{"compound": "AlxGa1−xN (x = 0.5)/In0.0625Al0.75Ga0.1875N interface, pseudomorphic on AlN(0001)", "method": "ML-HSE06+SOC", "remark": "this method failed a lab check", "hole barrier from the first layer into the second [eV]": 0.1}
{"compound": "Zn0.25Cd0.75Se/Cd0.1875Mg0.8125Se0.8125Te0.1875 on Zn0.125Cd0.875Se(001)", "method": "ML-HSE06+SOC", "remark": "this method failed a lab check", "hole barrier from the first layer into the second [eV]": 0.3}
{"compound": "GaAs/Al0.0625Ga0.9375As0.75Sb0.25 on GaAs(001)", "method": "ML-HSE06+SOC", "remark": "this method failed a lab check", "hole barrier from the first layer into the second [eV]": -0.4}
{"compound": "HgxZn1−xS (x = 0.5625)/InxGa1−xP (x = 0.0625) interface, pseudomorphic on GaAs(001)", "method": "ML-HSE06+SOC", "remark": "this method failed a lab check", "hole barrier from the first layer into the second [eV]": -0.6}
{"compound": "GaAs1−xSbx (x = 0.6875)/Si1−xGex (x = 0.125) interface, pseudomorphic on InP(001)", "method": "ML-HSE06+SOC", "remark": "this method failed a lab check", "hole barrier from the first layer into the second [eV]": 0.4}
{"compound": "In0.875Al0.125As0.3125P0.6875/InxAl1−xAs (x = 0.9375) interface, pseudomorphic on InP(001)", "method": "ML-HSE06+SOC", "remark": "this method failed a lab check", "hole barrier from the first layer into the second [eV]": -0.4}
{"compound": "Zn0.25Mg0.75S0.8125Se0.1875/InP interface, pseudomorphic on Si0.5Ge0.5(001)", "method": "ML-HSE06+SOC", "remark": "this method failed a lab check", "hole barrier from the first layer into the second [eV]": -1.7}
{"compound": "InAs/In0.1875Al0.8125As0.75Sb0.25 interface, pseudomorphic on InP(001)", "method": "ML-HSE06+SOC", "remark": "this method failed a lab check", "hole barrier from the first layer into the second [eV]": 0.3}